Rough figures, taken from calculations and perturbed at random

| Compound | Symmetry | System | Theory | Remark | Result |
|---|---|---|---|---|---|
| α-Al2O3 | - | C on Al's site next to C on O's site | approximate HSE06 | the host may rearrange around C_Al–C_O(+7); C_Al–C_O(+7) may not be converged; C_Al–C_O(+5) may not be converged; the host may rearrange around C_Al–C_O(+5); a level of C_Al–C_O may be missing | +7/+5 level, VBM-referenced -0.44 eV |
| monoclinic HfO2 | P21/c | Ca substituting for Hf and substitutional Y on the Hf site side by side | approximate HSE06 | the host may rearrange around Ca_Hf–Y_Hf(0); the host may rearrange around Ca_Hf–Y_Hf(-1) | ε(0/-1) referenced to the valence band edge 0.54 eV |
| HfZrO4 | Pc | single Ti atom replacing Hf directly beside the Al_Hf substitutional defect, an ordered alloy | approximate HSE06 | Al_Hf–Ti_Hf can rearrange into a lower defect | transition level above valence band (-1/-2) 4.34 eV |